# Values estimated by a neural network for real and hypothetical materials

* Fe2CoNi in I4/mmm: ML-r2SCAN interband ε2 at 1.5 eV 22.3
* HgAsTe in R-3m: ML-r²SCAN+rVV10 interband ε2 at 1.5 eV 12.8
* Ho2ScTa18Mn3Fe3 in Pmmn: ML-r2SCAN interband ε2 at 1.5 eV 33.5
* Ta2RhPt7Ge in Amm2: ML-r2SCAN interband ε2 at 1.5 eV 31.1
* MgRu2Pd in P4/mmm: ML-r2SCAN interband ε2 at 1.5 eV 46.3
* AgAuZn14 in Amm2: ML-r2SCAN interband ε2 at 1.5 eV 45.6
* BaCa2Ge in Cmcm: ML-r2SCAN interband ε2 at 1.5 eV 14.1
* MoMn3AlAs4 in P4/m: ML-r²SCAN+rVV10 interband ε2 at 1.5 eV 21.1